Estimates for ideal, clean interfaces

RuAl(110) on Nb2C(0001) (anti-CdI2 structure)
functional: surrogate r2SCAN+rVV10
remark: this method has passed no lab check, and failed one on pairs that react
work of separation: 5.04 J m⁻²

I4/mcm Ta2Ni(211) on Fm-3m Rb2Se(111)
functional: surrogate r2SCAN+rVV10
remark: this method failed a lab check: work of separation
work of separation: 0.8 J m⁻²

Im-3m W(110) on Pnma Ru4Si3(001)
functional: surrogate r2SCAN+rVV10
work of separation: 4.87 J m⁻²

NiAl(110)/rutile-structured SiO2(110) stack
functional: surrogate r2SCAN+rVV10
remark: this method failed a lab check: a work of adhesion's change between two substrates
work of separation: 0.78 J m⁻²

cubic Nb3Al2C(110)/monoclinic Cu2SiS3(010) stack
functional: surrogate r2SCAN+rVV10
remark: this method failed a lab check: work of separation
work of separation: 2.15 J m⁻²

orthorhombic BaPdS2(110)/orthorhombic SrBi2Ta2O9(110) stack
functional: surrogate r2SCAN+rVV10
work of separation: 0.88 J m⁻²

Pt3Sn(111)/NbN(001) stack
functional: surrogate r2SCAN+rVV10
remark: this method has passed no lab check, and failed one on pairs that react
work of separation: 2.41 J m⁻²

cubic LaTe(100)/β-W(100) stack
functional: surrogate r2SCAN+rVV10
work of separation: 2.12 J m⁻²

trigonal TiTe2(0001)/cubic YMg(110) stack
functional: surrogate r2SCAN+rVV10
work of separation: 1.62 J m⁻²

monoclinic PbTi3O7(100)/cubic Si(110) stack
functional: surrogate r2SCAN+rVV10
work of separation: 1.54 J m⁻²

orthorhombic KAs(001)/tetragonal SnF4(001) stack
functional: surrogate r2SCAN+rVV10
work of separation: 0.89 J m⁻²

orthorhombic Sr2SnS4(010)/monoclinic HfSe3(10-1) stack
functional: surrogate r2SCAN+rVV10
work of separation: 0.42 J m⁻²

Fd-3m YPt2(100) on I4/mmm WSi2(110)
functional: surrogate r2SCAN+rVV10
work of separation: 3.36 J m⁻²

Pm-3m SrHg(110) on P-421c Pd4S(100)
functional: surrogate r2SCAN+rVV10
work of separation: 2.7 J m⁻²

tetragonal V3B2(100)/tetragonal Ag2BaGeS4(110) stack
functional: surrogate r2SCAN+rVV10
remark: this method failed a lab check: work of separation
work of separation: 2.47 J m⁻²

Al(001)/NbB(111) stack
functional: surrogate r2SCAN+rVV10
remark: this method has passed no lab check, and failed one on pairs that react
work of separation: 3.49 J m⁻²

cubic LaSn3(111)/1:2 ordered perovskite Ba3MgNb2O9(0001) stack
functional: surrogate r2SCAN+rVV10
remark: this method failed a lab check: work of separation
work of separation: 1.21 J m⁻²

Fd-3m LaPt2(111) on Fm-3m Au(100)
functional: surrogate r2SCAN+rVV10
work of separation: 2.84 J m⁻²

Pm-3m YbHg(110) on I23 Bi12SiO20(110)
functional: surrogate r2SCAN+rVV10
remark: this method failed a lab check: work of separation
work of separation: 2.26 J m⁻²

P-6m2 InSe(0001) on P-3m1 MgCl2(0001)
functional: surrogate r2SCAN+rVV10
work of separation: 0.15 J m⁻²

monoclinic MoO2(010)/orthorhombic LaInO3(110) stack
functional: surrogate r2SCAN+rVV10
remark: this method failed a lab check: work of separation
work of separation: 1.2 J m⁻²

Fm-3m Xe(100) on P42/nmc ZrO2(100)
functional: surrogate r2SCAN+rVV10
work of separation: 0.2 J m⁻²

tetragonal Mo3B2(100)/rhombohedral RbHoSe2(10-14) stack
functional: surrogate r2SCAN+rVV10
remark: this method failed a lab check: work of separation
work of separation: 1.42 J m⁻²

tetragonal Hf5Te4(110)/tetragonal Ba3SiO5(001) stack
functional: surrogate r2SCAN+rVV10
remark: this method failed a lab check: work of separation
work of separation: 1.26 J m⁻²